# Machine-learning estimates for possibly hypothetical materials (not calculations)

formula, space group, system, method, remark, result
Mg (magnesium), "P6/mmm, #191", zinc dissolved at low concentration, ML-DFT (r2SCAN), -, heat of solution with respect to the pure elemental solute -0.03 eV
Zr5Ca2N8, "P1, #1", -, ML-DFT (r2SCAN), -, electron effective mass m* 0.61 m0
Pt4Zn3Sb, I4/mmm, (116) surface, ML-DFT (r2SCAN), -, WF 4.70 eV
melt-quenched amorphous 43.8TiO2–43.8HfO2–12.4Ta2O5 (mol%), -, -, ML-r²SCAN+rVV10, a learned potential made the glass, Young's modulus E 123 GPa
SiY4Se4, "I-4, #82", -, ML-HSEsol, -, static εr 18.5
a-Ni83Cu13Si4, -, -, ML-DFT (r2SCAN), a learned potential made the glass; the modulus is about 15% above a fully relaxed glass's, Young's modulus E 123 GPa
Rh4Ti3Si, "Cc, #9", -, ML-DFT (r2SCAN), -, shear modulus of elasticity 70 GPa
amorphous Zr39P14S47, -, -, ML-r²SCAN with HSE06's shift, a learned potential made the glass; this method failed a lab check, estimated Tauc band gap 2.38 eV
Co3SiSe4, Pmn21, Co vacancy, ML-r²SCAN with HSE06 band edges, further charges may be stable, acceptor ionization energy (-/0) 0.46 eV
D0a Cu3Al(100)/cubic SrO(100) Schottky contact, -, -, ML-r²SCAN+rVV10 with HSE06 band edges, this method failed a lab check, electron barrier height 1.92 eV
Pt3La2Si5, "Ibam, #72", "neutral vacant lanthanum site, in the lanthanum-rich limit", ML-DFT (r2SCAN), -, formation energy 4.50 eV
BPS4, I222, "Al on B's site, in the growth that favours it most", ML-r²SCAN+rVV10 with HSE06 band edges, further charges may be stable, formation energy with the Fermi level at midgap 0.19 eV